Estimates from a network trained on simulations for possibly hypothetical materials.

At the ML-r2SCAN, against HSE06's band edges level, a Mo antisite on the W site in ordered W₀.₅Mo₀.₅O₃ (Amm2) shows an ionisation energy of the defect's deepest level with respect to the closer band edge of 0.76 eV.

At the ML-r2SCAN, against HSE06's band edges level, Al on Ti's site in TiGeO4 (Cmmm) shows an ionisation energy of the defect's deepest level with respect to the closer band edge of 0.467 eV.

At the ML-r2SCAN, against HSE06's band edges level, a La-for-Hf substitution in hafnium(IV) oxide (P2₁/c) shows an ionisation energy of the defect's deepest level with respect to the closer band edge of 0.86 eV.

At the ML-r2SCAN, against HSE06's band edges level, a H interstitial defect in Cu₄Ga₆Si₃Sb₂Se₉ (Pmn2₁) shows an ionisation energy of the defect's deepest level with respect to the closer band edge of 0.432 eV.

At the ML-r2SCAN+rVV10, against HSE06's band edges level, interstitial Cu in Sb8Se3S9 (P-1) shows an ionisation energy of the defect's deepest level with respect to the closer band edge of 0.445 eV.

According to ML-r2SCAN+rVV10, against HSE06's band edges, a H interstitial defect in SnZnAgLiSe₄ (I4̄) has an ionisation energy of the defect's deepest level with respect to the closer band edge of 0.391 eV.

At the ML-r2SCAN, against HSE06's band edges level, a H interstitial defect in HfLu₂CaSe₆ (Cmcm) shows an ionisation energy of the defect's deepest level with respect to the closer band edge of 0.57 eV.

At the ML-r2SCAN+rVV10, against HSE06's band edges level, a H interstitial defect in AlTlSe₂ (R3̄m) shows an ionisation energy of the defect's deepest level with respect to the closer band edge of 0.262 eV.

According to ML-r2SCAN, against HSE06's band edges, interstitial O in BiInO3 (R3c) has an ionisation energy of the defect's deepest level with respect to the closer band edge of 1.62 eV.

According to ML-r2SCAN, against HSE06's band edges, Mn on Ga's site in GaTaO4 (Pnc2) has an ionisation energy of the defect's deepest level with respect to the closer band edge of 2.48 eV.

According to ML-r2SCAN, against HSE06's band edges, a K interstitial defect in Pt₂ON₂ (P1) has an ionisation energy of the defect's deepest level with respect to the closer band edge of 0.290 eV.

At the ML-r2SCAN+rVV10, against HSE06's band edges level, interstitial Pd in Ga2Te3 (C2/m) shows an ionisation energy of the defect's deepest level with respect to the closer band edge of 0.338 eV.

At the ML-r2SCAN+rVV10, against HSE06's band edges level, a Bi-for-Sn substitution in tritin tetraoxide (P2₁/c) shows an ionisation energy of the defect's deepest level with respect to the closer band edge of 0.54 eV.

At the ML-r2SCAN+rVV10, against HSE06's band edges level, a Ca interstitial defect in GaAgTeSe (I2₁2₁2₁) shows an ionisation energy of the defect's deepest level with respect to the closer band edge of 0.292 eV.

According to ML-r2SCAN, against HSE06's band edges, a B-for-Si substitution in silicon(IV) oxide (P3₂21) has an ionisation energy of the defect's deepest level with respect to the closer band edge of 2.93 eV.

According to ML-r2SCAN, against HSE06's band edges, Ga on Sn's site in Mg2SnGeP4 (I-4) has an ionisation energy of the defect's deepest level with respect to the closer band edge of 0.244 eV.

At the ML-r2SCAN+rVV10, against HSE06's band edges level, a Ru interstitial defect in Nd₃S₂Br₅ (Pnma) (remark: 4f levels left out) shows an ionisation energy of the defect's deepest level with respect to the closer band edge of 1.58 eV.

According to ML-r2SCAN, against HSE06's band edges, a Zr interstitial defect in YInB₂O₆ (R3̄) has an ionisation energy of the defect's deepest level with respect to the closer band edge of 2.09 eV.

According to ML-r2SCAN, against HSE06's band edges, a Cu-for-Zn substitution in ordered Mg₁.₅Zn₂.₅Ti₃Sb₆As₂ (P2₁) has an ionisation energy of the defect's deepest level with respect to the closer band edge of 0.234 eV.

According to ML-r2SCAN, against HSE06's band edges, interstitial O in ZnCdSi2O6 (Cc) has an ionisation energy of the defect's deepest level with respect to the closer band edge of 2.02 eV.

According to ML-r2SCAN, against HSE06's band edges, interstitial Fe in Ga2O3 (C2/m) has an ionisation energy of the defect's deepest level with respect to the closer band edge of 1.66 eV.

At the ML-r2SCAN, against HSE06's band edges level, a H interstitial defect in InY₃O₆ (R3̄) shows an ionisation energy of the defect's deepest level with respect to the closer band edge of 1.48 eV.

According to ML-r2SCAN, against HSE06's band edges, a Ga interstitial defect in magnesium boronitride (P6₃/mmc) has an ionisation energy of the defect's deepest level with respect to the closer band edge of 0.83 eV.

According to ML-r2SCAN, against HSE06's band edges, a N-for-O substitution in NbTl₃O₄ (Pmn2₁) has an ionisation energy of the defect's deepest level with respect to the closer band edge of 0.84 eV.